| crystal | symmetry | functional | predicted minimum direct band gap [eV] |
|---|---|---|---|
| rhombohedral CaGePtTe₃ | R-3 | ML-r2SCAN meta-GGA | 0.86 |
| rhombohedral TlBO₂ (thallium(I) metaborate) | R-3m | ML-HSE06 hybrid DFT | 3.66 |
| Sr2ScO3I | P4/nmm | ML-HSE06 hybrid DFT | 5.18 |
| CdTcO4Cl | C2/m | ML-HSE06 hybrid DFT | 3.71 |
| monoclinic ordered LaMg₀.₅Cd₀.₅SbSe | P2₁/c | ML-r²SCAN+rVV10 | 0.83 |
| Cu2MnBaO4 | P2/m | ML-r²SCAN+U | 0.80 |
| Bi6TiO8(VO4)2 | C2 | ML-HSE06 hybrid DFT | 3.72 |
| monoclinic Mg₅O₆Ti | C2/m | ML-r2SCAN meta-GGA | 0.91 |